{"formula": "BaAsMnTiO6", "sg": "F-43m", "case": "neutral O vacancy, O-rich", "xc": "ML-DFT-r2SCAN", "defect formation energy [eV]": 3.14}